# Neural-network predictions for possibly hypothetical materials (not simulated directly)

[ML-r2SCAN shifted to the HSE06 gap] silver hafnium fluoride (Ag2HfF6) in P42/mnm: Abbe number = 59.1
[ML-r²SCAN] Mg6Ti6Nb8Ga5Au3 in P-42m: interband ε2 (2 eV) = 24.1
[ML-r2SCAN+U shifted to the HSE06 gap] copper uranium oxide (Cu7UO6) in R3: refractive index at 589 nm (across c) = 2.80
[ML-r2SCAN+rVV10] BiSb2F10 in I-4m2: hydrostatic bulk modulus = 31 GPa
[ML-r²SCAN] sodium thorium indium nitride (NaTh26In3N29) in P-31m: reflectance (450 nm) = 23.9 %
[ML-r2SCAN+rVV10] Ra8SnC2 in C2: states at the Fermi level = 0.517 per eV per atom
[ML-r2SCAN+rVV10] intermetallic Mg4RhCu in P2/m: wavelength (dip in reflectance) = 546 nm
[ML-r²SCAN] lutetium tin carbide (Lu3SnC) in Pm-3m, (110) surface: tensile surface stress averaged over directions = 1.55 N/m
[ML-r2SCAN+U shifted to the HSE06 gap] Mn3Cl2(GaCl3) in Pbam: refractive index at long wavelengths = 1.95
[ML-r²SCAN] intermetallic ZrRu5Al4 in P4/mmm: elastic constant (C11) = 351 GPa
[ML-r2SCAN with HSE06 band edges] Mn3ClF5 in Cm, O on Cl's site, in the growth that favours it most (remark: further charges may be stable): formation energy with Fermi level at valence band top (charge 0) = 1.72 eV
[ML-r2SCAN with HSE06 band edges] strontium magnesium tungsten oxide (Sr2MgWO6) in P21/c, V_{Sr}, in the growth limit that most favours this defect (remark: further charges may be stable): formation energy with Fermi level at valence band top (charge -1) = 4.72 eV
[ML-r²SCAN] Sc8TaGa10Ni5Pt in P2/m: elastic constant (C66) = 71.1 GPa
[ML-r²SCAN] Y2MgO4 in P21/c: density = 4.71 g/cm³
[ML-r²SCAN] KAlAsH in P-1: isochoric specific heat at 298 K = 0.542 J/(g K)
[ML-r2SCAN+rVV10] rock salt-type LiF (110) with a Sn (100) overlayer (remark: this method failed a lab check): contact angle = 115 degrees